Crystal	Space group	Case	Functional	Result
FeGeNbO$_6$	P4$_2$nm	-	ML-r²SCAN+U and HSE06	index of refraction (n) 2.26
Gd$_2$Sc$_2$SiO$_8$	Imm2	-	ML-DFT (r2SCAN)	valence-band Fröhlich constant 6.0
Ca$_2$Ti$_7$Ga$_4$Sb$_{14}$Pt$_{12}$	Pm	-	ML-DFT (r2SCAN)	predicted SOC-corrected band gap 0.03 eV
O$_8$SnSb$_5$	I$\bar{4}$	-	ML-r²SCAN+rVV10	formation enthalpy with spin-orbit coupling -1.34 eV atom⁻¹
Ag2In2Te3O	C2	Co on In's site	ML-r²SCAN+rVV10, against HSE06's band edges	depth of the defect's deepest level from the nearer band edge 0.266 eV
ordered Al$_{1.5}$In$_{0.5}$FeAgAu$_2$	I$\bar{4}$2m	-	ML-DFT (r2SCAN)	elastic stiffness C33 140 GPa
Th$_3$RuTe$_2$	C2/m	-	ML-DFT (r2SCAN)	lowest of the three principal unscreened plasma energies 1.52 eV
Ca$_2$Mg$_{15}$Rh$_2$	R$\bar{3}$m	-	ML-DFT (r2SCAN)	mean atomic volume 22.2 Å³ per atom
Rb4MnTaS6	C2	-	ML-r²SCAN+U shifted to the HSE06 gap	predicted absorption edge offset above E$_g$ 0.068 eV
Sr$_2$C$_3$RhZn$_4$	P$\bar{4}$m2	-	ML-DFT (r2SCAN)	optical reflectivity R at 450 nm 42.1 %
Pt$_2$ZnTa$_3$	R$\bar{3}$c	-	ML-DFT (r2SCAN)	interband ε$_2$ at 1.25 eV 36.1
Rb$_3$TlTe$_2$O$_8$	P$\bar{3}$m1	-	ML-DFT (r2SCAN)	DOS effective mass m*$_{DOS}$ (holes) 5.1 m0
C20H12Cl4B2	P21/c	-	ML-hybrid DFT (HSE06)	predicted SOC-corrected band gap 2.27 eV
CrPd$_9$Zn$_2$	P4/mmm	-	ML-DFT (r2SCAN)	magnetization M 0.000 μB per atom
RuAl(110) in contact with SiO$_2$(110) (rutile structure)	-	-	ML-r²SCAN+rVV10	film–substrate separation 1.90 Å
Ba$_3$Nd$_2$Al$_3$GaCo$_5$Si$_6$	R3m	-	ML-DFT (r2SCAN)	density of states at the Fermi level 0.530 per eV per atom